# Values estimated by a neural network

We ran ML-r²SCAN0 on K4Ba3Ce3Tl4O18 (space group P31m) and found that its static dielectric constant is 20.